Estimated by a model fitted to DFT

## silicon, Mn–In defect pair (Mn_i–In_Si)
estimated HSE06 results
binding energy (positive if they attract) (In_Si(-1) + Mn_i(+2) → In_Si–Mn_i(+1)): 1.15 eV